Estimates, from a fitted model

For each compound: ML-estimated stiffness coefficient C44 [GPa]; ML-estimated characteristic Debye temperature [K]
Cd2Fe2SiC, 60 340
Nb₀.₈₇Mo₀.₁₃ (Im3̄m, cubic), 24.6 280
Ni₀.₇₄Fe₀.₁₈Mg₀.₀₄Ca₀.₀₄Al₂O₄, 131 750
HoSiAu, 63 300
Li₂MgF₄, 45.0 580
HoFe₂B₂C, 71 480
ScO, 102 670
Ag₆AuS₃Cl₂₁, 7.5 140
Sc₃Ge (Pm3̄n, cubic), 43.0 370
Mg₀.₆₁₆Co₆.₃₂Ga₀.₈In₀.₂₆₄, 78 380
Ta₅Sn₃, 45.6 250
MnZn₂O, 58 330
W5Al3, 112 400
Pt2MnCd, 78 220
PrMn₄V, 50.1 310
SrGeF₆, 24.9 290
Sn₄Fe₃Ir, 47.6 280
ZrSi₀.₈Ge₀.₂O₄, 93 680
K3LiCr2O8, 13.3 310
Sr2As, 20.5 230
Ag₁.₄₇₄₆B₀.₉₀₈₈Be₀.₁₄₂Cu₁.₄₇₄₆, 43.4 280
ZrScNb, 28.0 260
TlZnF₃, 34.6 290
F, 1.66 160